Surrogate-model predictions

| Compound | System | Functional | Neutral complex dissociation energy [eV] |
|---|---|---|---|
| polar orthorhombic HfO2 | Sc_Hf-Mn_i pair | ML-predicted HSE06 | 3.44 |